Neural-network predictions for real and hypothetical materials:

ML-DD-RSH-CAM run on tetragonal YOF [P4/nmm, no. 129], B substitutional on O (BO) (remark: further charges may be stable) finished: trap level Et − Ev (0/-) = 5.02 eV
ML-r2SCAN with HSE06 band edges run on triclinic Cs4CuPbF8 [P-1, no. 2], Pb on the F site (PbF) (remark: further charges may be stable) finished: trap level Et − Ev (0/-) = 3.00 eV
ML-HSE06 run on tetragonal Ba4In2Te2Se5 [P4/mbm, no. 127], Sb substitutional on Te (SbTe) (remark: further charges may be stable) finished: trap level Et − Ev (0/-) = 1.17 eV
ML-r2SCAN with HSE06 band edges run on tetragonal YSeF [P4/nmm, no. 129], O substitutional on F (OF) (remark: further charges may be stable) finished: trap level Et − Ev (0/-) = 0.09 eV
ML-DD-RSH-CAM run on tetragonal AgGdS2 [I-42d, no. 122], S vacancy (VS) (remark: further charges may be stable) finished: trap level Et − Ev (0/-) = 2.74 eV
ML-DD-RSH-CAM run on monoclinic Na2BeSiSeO3 [Cc, no. 9], Se vacancy (VSe) (remark: further charges may be stable) finished: trap level Et − Ev (0/-) = 5.73 eV
ML-HSE06 run on rhombohedral AgScO2 [R-3m, no. 166], Zn substitutional on Sc (ZnSc) (remark: further charges may be stable) finished: trap level Et − Ev (0/-) = 0.18 eV
ML-r2SCAN with HSE06 band edges run on perovskite YScO3, Ag substitutional on Sc (AgSc) (remark: further charges may be stable) finished: trap level Et − Ev (0/-) = 2.11 eV
ML-r2SCAN+rVV10 with HSE06 band edges run on orthorhombic P [Cmce, no. 64], S on a lattice site (SP) (remark: further charges may be stable) finished: trap level Et − Ev (0/-) = 0.23 eV
ML-HSE06 run on monoclinic Na2Mn2Se3 [C2/c, no. 15], Se vacancy (VSe) (remark: further charges may be stable) finished: trap level Et − Ev (0/-) = 2.71 eV
ML-DD-RSH-CAM run on LiInAlGeSb [R3m], In on Al's site (remark: further charges may be stable) finished: trap level Et − Ev (0/-) = 0.81 eV
ML-HSE06 run on Ag2Zr(SeO3)2F2 [Cmce], Al on Zr's site (remark: further charges may be stable) finished: trap level Et − Ev (0/-) = 0.59 eV